ML estimates for known or invented materials:

Compound; Space group; Theory; Absorptive part of the interband relative permittivity at 5 eV
tetragonal Ta2AuAl2; #127; ML-r2SCAN; 10.6
orthorhombic BaCuAl; #62; ML-r2SCAN; 4.32
orthorhombic Ni5RhGe2; #55; ML-r2SCAN; 8.38
orthorhombic CuMo8P3N4; #42; ML-r2SCAN; 11.3
tetragonal SrCuDy3; #107; ML-r2SCAN; 4.01
orthorhombic In5Ga; #38; ML-r2SCAN; 0.90
hexagonal Sc4AuSiPb2; #187; ML-r2SCAN; 8.8
monoclinic Hf4TiIr3Pt2; #8; ML-r2SCAN; 13.7
Al2Zn3; P4/nmm; ML-r2SCAN; 1.73
tetragonal Rh5Zn2Al; #139; ML-r2SCAN; 5.75
monoclinic ScTi8Cu2; #12; ML-r2SCAN; 6.37
tetragonal YZnSb2Al; #119; ML-r2SCAN; 8.5
tetragonal Mn2NiP; #82; ML-r2SCAN; 8.23
tetragonal Sr2Pd2SnSi; #99; ML-r2SCAN; 5.34
tetragonal Ni9GaSn2; #123; ML-r2SCAN; 8.47
InGa6Al; P4/mmm; ML-r2SCAN; 1.02
cubic CaZr2TeAs3; #215; ML-r2SCAN+rVV10; 9.9
trigonal SrCaGe2P2; #164; ML-r2SCAN; 9.2
CrZn5; Cmmm; ML-r2SCAN; 6.10
monoclinic BaIn2Bi2; #11; ML-r2SCAN+rVV10; 5.19
tetragonal Fe3Ni4Si; #139; ML-r2SCAN; 6.49
tetragonal Al3Sn3Ge2Bi11; #123; ML-r2SCAN+rVV10; 4.04
HfZnGa6; P4/mmm; ML-r2SCAN; 5.62
orthorhombic ScBi2; #64; ML-r2SCAN; 7.16
orthorhombic SnCo6In5; #71; ML-r2SCAN; 12.1
tetragonal Ti2TaRh; #123; ML-r2SCAN; 11.8
rhombohedral Zn2AgGe4; #166; ML-r2SCAN; 5.74
hexagonal Zn3Hg; #194; ML-r2SCAN; 1.66
tetragonal Ti2Ni2Mn2InAl; #115; ML-r2SCAN; 8.8
orthorhombic Al4SiSe3; #65; ML-r2SCAN; 9.0
tetragonal MgNb2In9; #123; ML-r2SCAN; 6.96
PbMn2O2; P321; ML-r2SCAN; 4.86